## Ge₃SiO₈ (P3₂21), O vacancy diffusion, ion charge: -2, path: the easiest
ML-r2SCAN+rVV10 on a learned potential's paths results
E_mig: 0.91 eV

## AuCu₃ on AlSb(110)
ML-r2SCAN results
interfacial energy σ: 0.63 J/m2

## Au, Co in dilute solid solution
ML-r2SCAN results
solution energy relative to the elemental solute: 0.64 eV

## Ba₂Ag₄O₃ (P6₃/mmc)
ML-r2SCAN results
formation enthalpy: -1.20 eV atom⁻¹